Estimates, from a fitted model

Columns: ML-estimated forbidden gap [eV]; ML-estimated melting point [K]
Na0.3LaAg0.7Se2 = 2.00 1456
BiSBr0.7I0.3 = 1.73 803
Na2PrAgCl6 = 4.39 722
Ag0.2Li0.8BiTe2 = 0.30 943
LiGa0.47In0.53Te2 = 1.81 944
P0.93InSb0.07 = 1.19 1213
Tl2PtO2 = 0.66 1026
SrCdGeSe4 = 2.45 1166
As4GeSiZn2 = 1.48 1190
Mg2Ga2Se2S0.9Te2.1 = 2.22 1234
hexagonal Nd1.98Sm0.02O3 (P6_3/mmc) = 4.75 2416
CuAlGeS4 = 2.60 1213
BiTeAgS = 0.31 988
Tl2Sc2SeS3 = 1.33 1483
Hf2ZrSe6 = 1.05 1628
Ba2GdIn0.8Ga0.2Te5 = 1.33 1325
Na2PdBr4 = 1.77 679
Rb2FeGe3Se8 = 1.82 912
Sn0.9Co0.1S2 (P-3m1) = 1.84 1016
Ga0.7Sb1.3Se0.003 = 0.50 751
HgTeF = 1.67 711
GeAsTe = 0.89 835
Tl2Cu2SnSe0.1S3.9 = 1.40 907
Cu2ZnSn0.52Si0.48S4 = 1.99 1308
Sn0.23Ge0.77Se = 0.99 805
InGaCu2Te3.6S0.4 = 1.16 1056
CaMn0.5Zn0.5O3 (Pnma) = 1.18 1483
Mn4B2As2Pb3O15 = 3.02 1336
LiIn(BrO3)4 = 4.89 618
Na3TeClO4 = 3.99 1129
Eu4Cu2GeAs2S12 = 1.54 1184
SePdSi3 = 1.00 1107